Estimates, from a fitted model

Columns: ML-estimated band gap [electron volts]; ML-estimated Debye temperature [K]
Tl₀.₉In₀.₉₅Sn₀.₀₅Se₂ | 1.52 150
Ga₀.₇₅Cu₁.₂₅Se₂.₀₁ | 1.16 250
NiPtO₃ | 2.01 410
C2/m Pb2Sn4O9F2 | 3.39 340
Lu₂Ti₂Se₂O₅ (I4/mmm, #139) | 1.14 330
Ca₃CeIr₂O₉ (P6₃/mmc, #194) | 0.67 390
Li₆Sn₃Bi₄Te₃O₂₄ | 3.01 410
RuSi₀.₇₂Ge₀.₂₈ | 0.23 450
Pr₀.₁₅Tm₀.₈₅AgO₂ | 3.51 270
Br₂O₂Sr₂Zn | 3.55 270
Ba₀.₅Sr₀.₅Si₂ | 1.17 330
Cs₂AgBiBr₀.₇₂I₅.₂₈ | 1.96 120
Pb₀.₃₉₆Mn₀.₀₀₄Ca₀.₃Sr₀.₃MoO₄ | 3.35 310
Hg₁₂H₄S₄Cl₄O₂ | 2.29 130
Ba₁.₈₁₂H₂.₆₁₈Br₀.₈Cl₀.₂ | 3.11 230
AgIn0.8Bi0.2Se2 | 1.00 170